Surrogate-model predictions for real and hypothetical materials (not simulated directly)

amorphous Y0.59N0.41 / ML-r²SCAN (remark: a learned potential made the glass) / formation energy per atom: -1.33 eV atom⁻¹
amorphous aluminum silicon hafnium oxynitride (Si/(Al+Si+Hf) = 0.31, Hf/(Al+Si+Hf) = 0.16, N/(N+O) = 0.5) / ML-r2SCAN+rVV10 (remark: a learned potential made the glass) / formation energy per atom: -2.21 eV atom⁻¹
amorphous Se74Zr19B7 oxide / ML-r2SCAN+rVV10 (remark: a learned potential made the glass) / formation energy per atom: -1.64 eV atom⁻¹
amorphous Hf0.34Al0.29Ta0.22Sc0.15O1.89 / ML-r2SCAN+rVV10 (remark: a learned potential made the glass) / formation energy per atom: -3.43 eV atom⁻¹
amorphous Te0.61S0.3Sr0.09 / ML-r2SCAN+rVV10 (remark: a learned potential made the glass) / formation energy per atom: -0.12 eV atom⁻¹
amorphous silicon boron oxynitride (B/(Si+B) = 0.24, N/(N+O) = 0.44) / ML-r2SCAN+rVV10 (remark: a learned potential made the glass) / formation energy per atom: -1.95 eV atom⁻¹
amorphous Ti60La40 oxide / ML-r2SCAN+rVV10 (remark: a learned potential made the glass) / formation energy per atom: -3.57 eV atom⁻¹
amorphous Ge0.54Ta0.25Pb0.15La0.06O1.94 / ML-r2SCAN+rVV10 (remark: a learned potential made the glass) / formation energy per atom: -2.20 eV atom⁻¹
amorphous Ga0.63Ge0.24Si0.13O1.69 / ML-r2SCAN+rVV10 (remark: a learned potential made the glass) / formation energy per atom: -2.04 eV atom⁻¹
amorphous Al oxynitride with 70% N / ML-r2SCAN+rVV10 (remark: a learned potential made the glass) / formation energy per atom: -1.87 eV atom⁻¹
amorphous La0.76Si0.11Hf0.09Al0.04O1.6 / ML-r2SCAN+rVV10 (remark: a learned potential made the glass) / formation energy per atom: -3.66 eV atom⁻¹
amorphous Sc0.83Nb0.1Al0.07O1.6 / ML-r2SCAN+rVV10 (remark: a learned potential made the glass) / formation energy per atom: -3.66 eV atom⁻¹
amorphous P0.74Hf0.26O2.37 / ML-r2SCAN+rVV10 (remark: a learned potential made the glass) / formation energy per atom: -2.69 eV atom⁻¹
amorphous In0.55Si0.27Ga0.18O1.64 / ML-r2SCAN+rVV10 (remark: a learned potential made the glass) / formation energy per atom: -2.17 eV atom⁻¹
amorphous In0.78Al0.14Ga0.08Ox / ML-r2SCAN+rVV10 (remark: a learned potential made the glass) / formation energy per atom: -1.99 eV atom⁻¹
amorphous Hf0.55Si0.28Mg0.13Zr0.04O1.87 / ML-r2SCAN+rVV10 (remark: a learned potential made the glass) / formation energy per atom: -3.42 eV atom⁻¹
amorphous Si80Sr20 oxynitride with 62% N / ML-r2SCAN+rVV10 (remark: a learned potential made the glass) / formation energy per atom: -1.84 eV atom⁻¹
amorphous Ge0.31S0.26Te0.22Sn0.21 / ML-r2SCAN+rVV10 (remark: a learned potential made the glass) / formation energy per atom: -0.13 eV atom⁻¹
amorphous aluminum hafnium oxynitride (Hf/(Al+Hf) = 0.21, N/(N+O) = 0.5) / ML-r2SCAN+rVV10 (remark: a learned potential made the glass) / formation energy per atom: -2.32 eV atom⁻¹
Co0.62Fe0.29P0.09 glass / ML-r²SCAN (remark: a learned potential made the glass) / formation energy per atom: -0.01 eV atom⁻¹
amorphous Pd69Sr31 oxynitride with 52% N / ML-r2SCAN+rVV10 (remark: a learned potential made the glass) / formation energy per atom: -0.91 eV atom⁻¹
amorphous Zr0.58Ti0.24Hf0.13Ba0.05O1.95 / ML-r2SCAN+rVV10 (remark: a learned potential made the glass) / formation energy per atom: -3.59 eV atom⁻¹
amorphous Ge0.48Zn0.45Ga0.07O1.51 / ML-r2SCAN+rVV10 (remark: a learned potential made the glass) / formation energy per atom: -1.71 eV atom⁻¹
amorphous Zr0.58Si0.26Hf0.16O2 / ML-r2SCAN+rVV10 (remark: a learned potential made the glass) / formation energy per atom: -3.47 eV atom⁻¹
amorphous Te0.59S0.32P0.09 / ML-r2SCAN+rVV10 (remark: a learned potential made the glass) / formation energy per atom: 0.08 eV atom⁻¹
amorphous Ge35P18Se16Te31 / ML-r2SCAN+rVV10 (remark: a learned potential made the glass) / formation energy per atom: 0.04 eV atom⁻¹
amorphous Hf0.87Si0.09Zr0.04Ox / ML-r2SCAN+rVV10 (remark: a learned potential made the glass) / formation energy per atom: -3.66 eV atom⁻¹
amorphous Si67Nb24Bi9 oxynitride with 50% N / ML-r2SCAN+rVV10 (remark: a learned potential made the glass) / formation energy per atom: -1.86 eV atom⁻¹
amorphous Te0.95Si0.03Se0.02 / ML-r2SCAN+rVV10 (remark: a learned potential made the glass) / formation energy per atom: 0.12 eV atom⁻¹
amorphous Zr0.59Ti0.28Ta0.13O2.06 / ML-r2SCAN+rVV10 (remark: a learned potential made the glass) / formation energy per atom: -3.48 eV atom⁻¹
amorphous La0.66Ti0.31Ta0.03O1.69 / ML-r2SCAN+rVV10 (remark: a learned potential made the glass) / formation energy per atom: -3.65 eV atom⁻¹
amorphous B0.59Sc0.41 (density 2.555 g/cm³) / ML-r2SCAN+rVV10 (remark: a learned potential made the glass) / formation energy per atom: -0.29 eV atom⁻¹